At the ML-DFT-r2SCAN level, BaMoO₄ (space group C2/m) (remark: without LO-TO splitting) shows a top zone-centre optical mode of 950 1/cm.
At the ML-DFT-r2SCAN level, Li₈TiP₄ (space group P4₂mc) (remark: without LO-TO splitting) shows a top zone-centre optical mode of 497 1/cm.
According to ML-DFT-r2SCAN, ThNI (space group P4/nmm) (remark: without LO-TO splitting) has a top zone-centre optical mode of 573 1/cm.
According to ML-DFT-r2SCAN, KSrF3 (space group Pm-3m) (remark: without LO-TO splitting) has a top zone-centre optical mode of 349 1/cm.
According to ML-DFT-r2SCAN, Cs₃HgZn₂F₉ (space group P2/c) (remark: without LO-TO splitting) has a top zone-centre optical mode of 475 1/cm.
According to ML-r2SCAN+rVV10, LuSbSe₃ (space group C2/c) (remark: without LO-TO splitting) has a top zone-centre optical mode of 208 1/cm.
At the ML-DFT-r2SCAN level, Ti2CoAl3 (space group R-3m) (remark: without LO-TO splitting) shows a top zone-centre optical mode of 436 1/cm.
At the ML-DFT-r2SCAN level, RbCaH₃ (space group Pm-3m) (remark: without LO-TO splitting) shows a top zone-centre optical mode of 1064 1/cm.
At the ML-r2SCAN+U level, InMoLuF6 (space group C2) (remark: without LO-TO splitting) shows a top zone-centre optical mode of 486 1/cm.
According to ML-DFT-r2SCAN, Ag₈SiS₆ (space group Pmn2₁) (remark: without LO-TO splitting) has a top zone-centre optical mode of 490 1/cm.
According to ML-r2SCAN+rVV10, In4CuAg3Te6Se2 (space group P-1) (remark: without LO-TO splitting) has a top zone-centre optical mode of 204 1/cm.
At the ML-DFT-r2SCAN level, CaCdVO3Te (space group P1) (remark: without LO-TO splitting) shows a top zone-centre optical mode of 721 1/cm.
According to ML-DFT-r2SCAN, Al₆Ga₅Pd₇Pt₇ (space group P6₃/mmc) (remark: without LO-TO splitting) has a top zone-centre optical mode of 339 1/cm.
At the ML-PBEsol+U level, K5CoZrVO5F6 (space group P-421m) (remark: without LO-TO splitting) shows a top zone-centre optical mode of 820 1/cm.
According to ML-DFT-r2SCAN, Ba₁₆CaS₃F₂₈ (space group P2₁) (remark: without LO-TO splitting) has a top zone-centre optical mode of 382 1/cm.
At the ML-DFT-r2SCAN level, Y₅Cu₅Ni₃Sn₂S₂₀ (space group P4/mmm) (remark: without LO-TO splitting) shows a top zone-centre optical mode of 400 1/cm.